| Compound | Space group | System | Method | γ$_{surf}$ [J/m2] |
|---|---|---|---|---|
| LiMg4V3O12 | I-42d | (001) surface | ML-DFT (r2SCAN) | 1.0 |